Values estimated by a neural network

crystal  symmetry  system  functional  result
Hf3YO3N3  R-3, no. 148  -  ML-r2SCAN meta-GGA  directionally averaged lattice thermal conductivity κ_l at 300 K for a monoisotopic composition (Peierls–Boltzmann equation, r2SCAN) 11.0 W m-1 K-1
Mg3Ca5Ge2As8  P-3, no. 147  temperature: 300  ML-r²SCAN+rVV10  directionally averaged lattice thermal conductivity κ_l at 300 K for a monoisotopic composition (Peierls–Boltzmann equation, r2SCAN) 2.34 W m-1 K-1
Mo3Tb3S4N13  C2, no. 5  at T = 300 K  ML-r2SCAN meta-GGA  κ_L (isotopically pure) 3.9 W m-1 K-1
Al2CuScS4  I-4, no. 82  temperature: 300  ML-r2SCAN meta-GGA  directionally averaged lattice thermal conductivity κ_l at 300 K for a monoisotopic composition (Peierls–Boltzmann equation, r2SCAN) 4.8 W m-1 K-1
Si6SnGeS8  R-3m  -  ML-r²SCAN+rVV10  directionally averaged lattice thermal conductivity κ_l at 300 K for a monoisotopic composition (Peierls–Boltzmann equation, r2SCAN) 2.40 W m-1 K-1
InZnAgTe3  Cm, no. 8  -  ML-r²SCAN+rVV10  directionally averaged lattice thermal conductivity κ_l at 300 K for a monoisotopic composition (Peierls–Boltzmann equation, r2SCAN) 2.41 W m-1 K-1
TiK2Si6O15  Cc, no. 9  -  ML-r2SCAN meta-GGA  directionally averaged lattice thermal conductivity κ_l at 300 K for a monoisotopic composition (Peierls–Boltzmann equation, r2SCAN) 1.30 W m-1 K-1
I2Sr2SbAsO6  P2_1, no. 4  temperature: 300  ML-r2SCAN meta-GGA  directionally averaged lattice thermal conductivity κ_l at 300 K for a monoisotopic composition (Peierls–Boltzmann equation, r2SCAN) 0.63 W m-1 K-1
Ir2CdSe4  P-3m1, no. 164  at T = 300 K  ML-r²SCAN+rVV10  κ_L (isotopically pure) 1.89 W m-1 K-1
CuLuO2  R-3m, no. 166  at T = 300 K  ML-r2SCAN meta-GGA  κ_L (isotopically pure) 20.3 W m-1 K-1
Sc2Pd3S6  C2/m, no. 12  -  ML-r²SCAN+rVV10  directionally averaged lattice thermal conductivity κ_l at 300 K for a monoisotopic composition (Peierls–Boltzmann equation, r2SCAN) 3.5 W m-1 K-1
CdZnTeSe  Pm, no. 6  -  ML-r2SCAN meta-GGA  directionally averaged lattice thermal conductivity κ_l at 300 K for a monoisotopic composition (Peierls–Boltzmann equation, r2SCAN) 5.1 W m-1 K-1